Output of a DFT surrogate for known or invented materials

trigonal SrZnCrO₆ (space group P312, trigonal) | ML-HSE06 | electronic permittivity: 5.20
amorphous Ba0.7Nb0.3O1.45 on GaN | ML-r2SCAN with hybrid band edges (remark: a learned potential made the glass; this method failed a lab check) | electron barrier: 1.47 eV
amorphous Mn72In15Zn13 oxide | ML-r2SCAN+rVV10 (remark: a learned potential made the glass) | Young's modulus: 57 GPa
trigonal Hf₅N₄ (space group P3̄m1, trigonal) | ML-PBEsol | bulk modulus: 244 GPa
a-Ge₂₈Se₅₄S₁₈ | ML-r2SCAN with HSE06's shift (remark: a learned potential made the glass; this method failed a lab check) | estimated Tauc gap: 1.83 eV
amorphous Sb20As16Ge22Te42 | ML-r2SCAN with HSE06's shift (remark: a learned potential made the glass; this method failed a lab check) | estimated Tauc gap: 0.49 eV
monoclinic Gd₂Zn₃InSb₅P₄ (space group Cc, monoclinic), antimony-site vacancy (VSb) | ML-r2SCAN+rVV10 with HSE06 band edges (remark: further charges may be stable) | transition level above valence band (0/-1): 0.24 eV
P63/mmc V2AlC(0001) on R-3m Bi4Te3(10-14) | ML-r2SCAN+rVV10 with HSE06 band edges (remark: this method failed a lab check) | electron barrier: -0.07 eV